Surrogate-model predictions

compound  functional  remark  work of separation (WoS) [J m-2]
B1 KI(110) deposited on orthorhombic Bi₂TeO₅(100)  ML-estimated r²SCAN+rVV10  -  0.26
orthorhombic Cu₃Sn(100) deposited on tetragonal Sn(100)  ML-estimated r²SCAN+rVV10  -  1.27
hexagonal La₁₀Si₈O₃(10-10) deposited on tetragonal SnO₂(100)  ML-estimated r²SCAN+rVV10  this method failed a lab check: work of separation  2.29
cubic Ni₃Ge(110) deposited on cuprite Cu₂O(110)  ML-estimated r²SCAN+rVV10  this method failed a lab check: work of separation  3.02
cubic YSb(100) deposited on orthorhombic PtGe₂(010)  ML-estimated r²SCAN+rVV10  -  1.18
NaCl-type HoAs(100) deposited on cubic Ge(110)  ML-estimated r²SCAN+rVV10  this method failed a lab check: work of separation  1.16
cubic InSb(110) deposited on cubic ScPtSb(110)  ML-estimated r²SCAN+rVV10  -  1.7
L12 VRh₃(100) deposited on trigonal ZrS₂(0001)  ML-estimated r²SCAN+rVV10  this method failed a lab check: work of separation  2